Estimates, from a fitted model

For each compound: ML-estimated Poisson's ratio; ML-estimated mean atomic volume [Å³/atom]; ML-estimated coefficient of linear thermal expansion [10⁻⁶/K]; ML-estimated modulus of elasticity [GPa]; ML-estimated shear modulus G [GPa]
ZrNb2 | 0.41 19.80 7.4 65 24.1
Gd2AuC (P63/mmc) | 0.31 21.0 9.8 90 35.0
Ca4CoAsB2 | 0.25 22.0 14.7 74 29.8
YNa4Pr | 0.30 38.0 34.8 14.8 6.0
MoAl2 | 0.24 14.99 9.8 233 94
BaY2B4S4O22 | 0.26 12.47 13.2 79 32.4
SrNd2Al2V6O22 | 0.31 13.61 5.2 107 41.0
Nb0.9Bi0.1C0.964 | 0.24 11.79 7.5 401 166